According to ML-r²SCAN with HSE06 band edges, a substitutional F impurity at the S site in monoclinic Ag2 Al2 S1 Se3 in C2 (defect formation energy minimized over growth conditions) (remark: further charges may be stable) has a formation energy at the VBM for charge state 0 of 2.5 eV.
At the ML-r²SCAN+rVV10 with HSE06 band edges level, a S self-interstitial in orthorhombic Au1 Li1 S2 in Pnma (defect formation energy minimized over growth conditions) (remark: further charges may be stable) shows a formation energy at the VBM for charge state 0 of 1.4 eV.
At the ML-r²SCAN with HSE06 band edges level, the Cu vacancy in tetragonal Cu2 La2 O2 S1 Te1 in P4mm (defect formation energy minimized over growth conditions) (remark: further charges may be stable) shows a formation energy at the VBM for charge state 0 of 0.5 eV.
According to ML-r²SCAN with HSE06 band edges, S on F's site in RhF3 in R-3c (in the growth that favours it most) (remark: further charges may be stable) has a formation energy at the VBM for charge state 0 of 1.2 eV.
According to ML-r²SCAN+rVV10 with HSE06 band edges, antisite S on the Ge sublattice in orthorhombic Al2 Ge2 S7 in Pmn2<sub>1</sub> (defect formation energy minimized over growth conditions) (remark: further charges may be stable) has a formation energy at the VBM for charge state 0 of 2.0 eV.
According to ML-r²SCAN with HSE06 band edges, a substitutional Sn impurity at the Ga site in monoclinic Ga2 O7 Si2 in P2<sub>1</sub>/c (defect formation energy minimized over growth conditions) (remark: further charges may be stable) has a formation energy at the VBM for charge state 0 of 1.9 eV.
At the ML-r²SCAN with HSE06 band edges level, a substitutional Dy impurity at the Ca site in hexagonal Ca1 Cu1 P1 in P6<sub>3</sub>/mmc (defect formation energy minimized over growth conditions) (remark: further charges may be stable) shows a formation energy at the VBM for charge state 0 of 1.0 eV.
According to ML-r²SCAN+rVV10 with HSE06 band edges, a substitutional As impurity at the Si site in monoclinic Ba1 Ge1 S4 Si1 in P2<sub>1</sub>/m (defect formation energy minimized over growth conditions) (remark: further charges may be stable) has a formation energy at the VBM for charge state 0 of 1.6 eV.
According to ML-r²SCAN with HSE06 band edges, a substitutional Au impurity at the Mg site in triclinic Ge2 Mg1 O5 in P-1 (defect formation energy minimized over growth conditions) (remark: further charges may be stable) has a formation energy at the VBM for charge state 0 of 2.0 eV.
At the ML-r²SCAN+rVV10 with HSE06 band edges level, Sm on W's site in WSeO in P-3m1 (in the growth that favours it most) (remark: further charges may be stable) shows a formation energy at the VBM for charge state 0 of 4.5 eV.
At the ML-r²SCAN+rVV10 with HSE06 band edges level, a substitutional Tm impurity at the Bi site in rhombohedral dibismuth tritelluride in R-3m (defect formation energy minimized over growth conditions) (remark: further charges may be stable) shows a formation energy at the VBM for charge state 0 of 0.2 eV.
At the ML-r²SCAN+rVV10 with HSE06 band edges level, antisite Na on the Hf sublattice in monoclinic Hf2 La1 Na1 S6 in C2/m (defect formation energy minimized over growth conditions) (remark: further charges may be stable) shows a formation energy at the VBM for charge state 0 of 2.6 eV.
According to ML-r²SCAN+rVV10 with HSE06 band edges, antisite Ba on the Mg sublattice in trigonal Ba1 Mg2 P2 in P-3m1 (defect formation energy minimized over growth conditions) (remark: further charges may be stable) has a formation energy at the VBM for charge state 0 of 1.8 eV.
According to ML-r²SCAN+rVV10 with HSE06 band edges, N on Te's site in InGa2Te3 in C2/m (in the growth that favours it most) (remark: further charges may be stable) has a formation energy at the VBM for charge state 0 of 2.7 eV.
At the ML-r²SCAN with HSE06 band edges level, a substitutional N impurity at the O site in hexagonal As2 Ba2 Cd2 O1 in P6<sub>3</sub>/mmc (defect formation energy minimized over growth conditions) (remark: further charges may be stable) shows a formation energy at the VBM for charge state 0 of 2.3 eV.
According to ML-r²SCAN with HSE06 band edges, Ni on Zn's site in ZnFe2F8 in P21/c (in the growth that favours it most) (remark: further charges may be stable) has a formation energy at the VBM for charge state 0 of -0.1 eV.
At the ML-r²SCAN with HSE06 band edges level, a substitutional Mg impurity at the Fe site in tetragonal Fe1 Lu1 O2 in I-42d (defect formation energy minimized over growth conditions) (remark: further charges may be stable) shows a formation energy at the VBM for charge state 0 of 1.3 eV.
According to ML-r²SCAN+rVV10 with HSE06 band edges, a substitutional Ba impurity at the Ag site in tetragonal Ag1 In1 Mg2 S4 in I-42m (defect formation energy minimized over growth conditions) (remark: further charges may be stable) has a formation energy at the VBM for charge state 0 of 2.9 eV.
According to ML-r²SCAN with HSE06 band edges, a substitutional Tm impurity at the Bi site in cubic Bi1 Pd1 Sc1 in F-43m (defect formation energy minimized over growth conditions) (remark: further charges may be stable) has a formation energy at the VBM for charge state 0 of 2.0 eV.
At the ML-r²SCAN with HSE06 band edges level, the Se vacancy in tetragonal Be1 Cu2 Se4 Si1 in I-42m (defect formation energy minimized over growth conditions) (remark: further charges may be stable) shows a formation energy at the VBM for charge state 0 of 2.0 eV.
At the ML-r²SCAN+rVV10 with HSE06 band edges level, a substitutional vanadium impurity at the Cu site in tetragonal Ag1 Cu1 Ga1 In1 Te4 in I-4 (defect formation energy minimized over growth conditions) (remark: further charges may be stable) shows a formation energy at the VBM for charge state 0 of 1.8 eV.
At the ML-r²SCAN with HSE06 band edges level, the F vacancy in cubic magnesium hexafluorostannate in Fm-3m (defect formation energy minimized over growth conditions) (remark: further charges may be stable) shows a formation energy at the VBM for charge state 0 of 1.8 eV.
At the ML-r²SCAN+rVV10 with HSE06 band edges level, Ga on B's site in Ga3BAs4 in P-43m (in the growth that favours it most) (remark: further charges may be stable) shows a formation energy at the VBM for charge state 0 of -0.1 eV.
At the ML-r²SCAN+rVV10 with HSE06 band edges level, the In vacancy in cubic Ga1 In3 Sb4 in P-43m (defect formation energy minimized over growth conditions) (remark: further charges may be stable) shows a formation energy at the VBM for charge state 0 of 2.3 eV.
According to ML-r²SCAN with HSE06 band edges, the Ag vacancy in orthorhombic Ag1 Au1 F3 in Pmmn (defect formation energy minimized over growth conditions) (remark: further charges may be stable) has a formation energy at the VBM for charge state 0 of 0.8 eV.
According to ML-r²SCAN with HSE06 band edges, a H interstitial in trigonal diarsenic trioxide in P3 (defect formation energy minimized over growth conditions) (remark: further charges may be stable) has a formation energy at the VBM for charge state 0 of 2.1 eV.
At the ML-r²SCAN+rVV10 with HSE06 band edges level, an O self-interstitial in orthorhombic nickel monoxide in Pbcm (defect formation energy minimized over growth conditions) (remark: further charges may be stable) shows a formation energy at the VBM for charge state 0 of 3.6 eV.
At the ML-r²SCAN+rVV10 with HSE06 band edges level, a substitutional Sn impurity at the K site in cubic caesium potassium antimonide (defect formation energy minimized over growth conditions) (remark: further charges may be stable) shows a formation energy at the VBM for charge state 0 of 1.4 eV.
At the ML-r²SCAN+rVV10 with HSE06 band edges level, a substitutional O impurity at the Cl site in β-thorium chloride (defect formation energy minimized over growth conditions) (remark: further charges may be stable) shows a formation energy at the VBM for charge state 0 of 2.1 eV.
At the ML-r²SCAN with HSE06 band edges level, a substitutional Sr impurity at the O site in monoclinic Ho1 Li6 O9 Sc3 in P2<sub>1</sub>/c (defect formation energy minimized over growth conditions) (remark: further charges may be stable) shows a formation energy at the VBM for charge state 0 of 5.7 eV.
According to ML-r²SCAN+rVV10 with HSE06 band edges, a substitutional Br impurity at the Se site in orthorhombic As2 Cs1 Se3 in Pnma (defect formation energy minimized over growth conditions) (remark: further charges may be stable) has a formation energy at the VBM for charge state 0 of 1.2 eV.
According to ML-r²SCAN+rVV10 with HSE06 band edges, a substitutional N impurity at the O site in trigonal Cu1 O4 Tc1 in P3<sub>1</sub>21 (defect formation energy minimized over growth conditions) (remark: further charges may be stable) has a formation energy at the VBM for charge state 0 of 3.5 eV.